Ni₄SiO₆ (Pmma)
functional: ML-HSE06 hybrid DFT
estimated min. direct gap: 4.1 eV

Ti₂₂Zr₂₉ intermetallic (C2/m)
functional: ML-r2SCAN meta-GGA
cell volume per atom: 21 Å^3/atom

AgCu₂Mg₄ intermetallic (I4/mmm)
functional: ML-r2SCAN meta-GGA
root mean square (RMS) electron velocity on the Fermi surface: 10 ×10⁵ m/s

TaSbRuIO₈ (Pbcn)
functional: ML-r2SCAN meta-GGA
magnetization: 0.00 T

terbium gold germanide TbAu₂Ge₂ (I4/mmm)
functional: ML-r2SCAN meta-GGA
imaginary part of the dielectric constant due to interband transitions at 1 eV: 31

In7Au4Sb (P63/mmc)
functional: ML-r2SCAN meta-GGA
imaginary part of the dielectric constant due to interband transitions at 1.5 eV: 37

AuPS (Pca2₁)
functional: ML-r2SCAN and r2SCAN+rVV10
lattice contribution to the static dielectric constant: 1.7

SrCo15Si2Ir9Os9 (P4/mmm)
functional: ML-r2SCAN meta-GGA
cell volume per atom: 13 Å^3/atom

Cu₂Te₃Cr(PO₄)₆ (P1)
functional: ML-r2SCAN+U
calculated density: 3.9 g/cm3

BaSr₂Ti₃ intermetallic (P4/mmm)
functional: ML-r2SCAN meta-GGA
CIE L*: 78

Mg₂Mn₈InFe₂Pt₃ (Fmm2)
functional: ML-r2SCAN meta-GGA
magnetization: 0.01 T

chromium tantalum barium oxide CrTaBaO₆ (P4₂nm)
functional: ML-r2SCAN+U
electron effective mass m_e* along the c direction: 5 m_e

amorphous Si39Al37Co24 oxide
functional: ML-r2SCAN+rVV10
remark: a learned potential made the glass
avg. CN of cations: 4.3

gold scandium oxide AuScO₂ (R3̄m)
functional: ML-r2SCAN shifted to the HSE06 gap
birefringence at 589 nm: 0.3

Sr4TbHg3B3O12 (Pm)
functional: ML-r2SCAN meta-GGA
frequency of the strongest IR mode: 1195 cm^-1

Y6MoIn5 (Cmmm)
functional: ML-r2SCAN meta-GGA
first (lowest) plasmon energy: 13 eV